At the ML-r²SCAN+rVV10 level, BaGdCuTe3 (Cmcm, orthorhombic) shows a highest phonon frequency of 172 cm-1.

At the ML-DFT-r2SCAN level, AgCsPrTaO5 (P4/nmm, tetragonal) shows a highest phonon frequency of 853 cm-1.

According to ML-DFT-r2SCAN, Cs10Na7Hf7GeTe24 (P1) has a highest phonon frequency of 217 cm-1.

At the ML-DFT-r2SCAN level, CuF2 (Pbca) shows a highest phonon frequency of 579 cm-1.

At the ML-r²SCAN+rVV10 level, CH3KO4Ru (P2_1/c, monoclinic) shows a highest phonon frequency of 3421 cm-1.

According to ML-DFT-r2SCAN, Sb(TiO3)(OH) (P2_12_12_1, orthorhombic) has a highest phonon frequency of 3509 cm-1.

At the ML-r²SCAN+rVV10 level, ordered SrSe0.75S0.25 (P4/mmm, tetragonal) shows a highest phonon frequency of 249 cm-1.

According to ML-DFT-r2SCAN, Y3La4B4C3 (I4/mmm, tetragonal) has a highest phonon frequency of 1059 cm-1.

At the ML-r²SCAN+rVV10 level, cesium hydrosulfide (P2_1/m, monoclinic) shows a highest phonon frequency of 2658 cm-1.

At the ML-DFT-r2SCAN level, SrCs2SiSeS3 (P1, triclinic) shows a highest phonon frequency of 533 cm-1.

According to ML-DFT-r2SCAN, Y2CaS4 (Pnma, orthorhombic) has a highest phonon frequency of 360 cm-1.

At the ML-r²SCAN+U level, Mg2Co3Y8 (P63mc) shows a highest phonon frequency of 232 cm-1.

At the ML-DFT-r2SCAN level, Sr3Ge2B6O16 (P-1, triclinic) shows a highest phonon frequency of 1430 cm-1.

At the ML-r²SCAN+rVV10 level, GaO2 (P-1, triclinic) shows a highest phonon frequency of 1033 cm-1.

At the ML-r²SCAN+U level, Fe2CoCrO4 (P-3m1) shows a highest phonon frequency of 646 cm-1.

According to ML-DFT-r2SCAN, lanthanum tantalate (C2/c, monoclinic) has a highest phonon frequency of 830 cm-1.

At the ML-DFT-r2SCAN level, HfRh15 (Pm-3m, cubic) shows a highest phonon frequency of 244 cm-1.

At the ML-r²SCAN+rVV10 level, GaIrCl6 (C2, monoclinic) shows a highest phonon frequency of 359 cm-1.

At the ML-r²SCAN+rVV10 level, SrSn3S4 (Pm, monoclinic) shows a highest phonon frequency of 313 cm-1.

According to ML-r²SCAN+U, BaCrSi4O10 (P4/ncc) has a highest phonon frequency of 1276 cm-1.

At the ML-r²SCAN+rVV10 level, RaB2O4 (R-3, rhombohedral) shows a highest phonon frequency of 1522 cm-1.

According to ML-DFT-r2SCAN, CdP2 (Pna21) has a highest phonon frequency of 464 cm-1.

According to ML-DFT-r2SCAN, BaP2O6 (P-31m) has a highest phonon frequency of 1029 cm-1.

At the ML-r²SCAN+U level, CaPtGe2O6 (P4_22_12, tetragonal) shows a highest phonon frequency of 880 cm-1.

According to ML-DFT-r2SCAN, CuZnAlSe3 (Cm, monoclinic) has a highest phonon frequency of 400 cm-1.

According to ML-r²SCAN+U, Bi12FeO20 (I222, orthorhombic) has a highest phonon frequency of 681 cm-1.

At the ML-r²SCAN+U level, yttrium chromate(V) (I4_122, tetragonal) shows a highest phonon frequency of 941 cm-1.

According to ML-DFT-r2SCAN, Ca2LaZn4W3N11 (C2/c, monoclinic) has a highest phonon frequency of 964 cm-1.

At the ML-r²SCAN+rVV10 level, ZrTiW2Se2S6 (P1) shows a highest phonon frequency of 428 cm-1.

According to ML-DFT-r2SCAN, NaH2PO4 (P21) has a highest phonon frequency of 3145 cm-1.

At the ML-DFT-r2SCAN level, Al2GeBi2P2O13 (R3, rhombohedral) shows a highest phonon frequency of 1082 cm-1.